compound	symmetry	system	functional	remark	result
Co2In2Si3	P-3m1	-	ML-r²SCAN	-	formation energy -0.14 eV per atom
a-Co-Y-Ge-Si (15 at.% Y, 13 at.% Ge and 8 at.% Si, balance Co)	-	-	ML-r²SCAN	a learned potential made the glass	density 7.31 g/cm³
BaTm₂Se₄	C222, orthorhombic	-	ML-r2SCAN+rVV10	-	hole mass 0.71 m_e
LaZn on amorphous Al2O3 with 4.5 O/nm² between them	-	-	ML-r²SCAN	a learned potential made the glass	unrelaxed work of separation 2.92 J/m²
Ba₃Rh gate on amorphous ZrO₂	-	-	ML-r²SCAN	a learned potential made the glass; this method failed a lab check	effective work function 3.53 eV
SrCu₂As₂	C2/m, monoclinic	-	ML-r²SCAN	-	plasma frequency 3.11 eV
non-crystalline (Zr₀.₆₅Ti₀.₂Si₀.₁₅)O₂	-	-	ML-r2SCAN+rVV10	a learned potential made the glass	Young's modulus 124 GPa
a-SiO₂/a-HfO₂ (oxide layer: 50% Pb + 50% W, 3.6×10¹⁴ cations/cm²)	-	-	ML-r²SCAN	a learned potential made the glass; this method failed a lab check; the HfO2 is largely crystalline	threshold shift -0.580 V
BeThPO₄N(100) slab	P2₁/c, monoclinic	-	ML-r²SCAN	-	surface energy 0.88 J/m²
amorphous In46Mg41Zn13 oxide	-	-	ML-r2SCAN+rVV10	a learned potential made the glass	density 5.43 g/cm³
Sc₄Rh₂ZnMg	R3̄m, rhombohedral	-	ML-r²SCAN	-	bulk modulus 101 GPa
(NH₄)₄P₂O₇	C2/c, monoclinic	-	ML-r2SCAN+rVV10	-	formation energy -1.05 eV per atom
C₁₄H₈SrN₈	Cc, monoclinic	-	ML-HSE	-	predicted band gap 4.65 eV
Ag₂Rh₂GeS₆(010) slab	Cc, monoclinic	-	ML-r²SCAN	-	surface energy 0.71 J/m²
NiPd₂Ga(331) slab	Fm3̄m, cubic	-	ML-RPBE	-	adsorption energy of CH3 by RPBE 0.90 eV
Si₀.₆₄Ta₀.₂₇La₀.₀₉O₁.₅₂N₀.₃₈ glass	-	-	ML-r²SCAN	a learned potential made the glass	formation energy -2.55 eV/atom
Na₃Cd₂SbO₆	C2/c, monoclinic	-	ML-r²SCAN	-	predicted band gap 2.07 eV
TiSe₂/1L-PdSe₂	-	-	ML-r2SCAN+rVV10	-	unrelaxed work of separation 0.28 J/m²
Sr2Pt3CuSn4	P-4m2	-	ML-r²SCAN	-	formation energy -0.74 eV per atom
CrB on InAlAs2(001)	-	-	ML-r2SCAN with HSE06 band edges	this method failed a lab check	electron barrier 0.56 eV
YVPt₂Sn₂	Pmn2₁, orthorhombic	-	ML-r2SCAN+D4	-	mean lattice thermal conductivity with one isotope of each element at 300 K by the Boltzmann equation in r2SCAN 6.2 W/(m K)
CuScS₂(111) slab	Pnma, orthorhombic	-	ML-r²SCAN	-	ionization energy 5.36 eV
Y₂Ti₂IrRh₃	R3̄m, rhombohedral	-	ML-r²SCAN	-	plasma frequency 3.59 eV
InGaTe	Cmcm, orthorhombic	-	ML-GGA-PBEsol	-	phonon-limited resistivity at 300 K 49 μΩ cm
ZrTe₂	P3̄m1, trigonal	neutral zirconium vacancy defect, Zr-rich	ML-r2SCAN+rVV10	-	formation energy 4.94 eV
TeO₂ (110)/As₂Te₃ (100) interface	-	-	ML-r2SCAN+rVV10 with HSE06 band edges	-	valence offset (film less substrate) -1.32 eV
Cr (110)/1L-SnS	-	-	ML-r2SCAN+rVV10 with HSE06 band edges	this method failed a lab check	electron barrier 0.96 eV
CdLaMgTaO6	P-1	-	ML-r²SCAN	-	shear modulus 74 GPa
Fe₃SbTe₂F₁₆	C2/m, monoclinic	-	ML-r2SCAN+U	-	hole mass 15.7 m_e
monolayer SnSe2 on WSi2(110)	-	-	ML-r2SCAN+rVV10 with HSE06 band edges	this method failed a lab check	electron barrier 0.11 eV
LaCo(CN)6	P63/mmc	-	ML-r²SCAN	-	electron effective mass 2.60 electron masses
ScPd₃ (100)/AlGa₃N₄ (010) [wurtzite (11-20)] stack	-	-	ML-r2SCAN+rVV10 with HSE06 band edges	this method failed a lab check	electron barrier 1.63 eV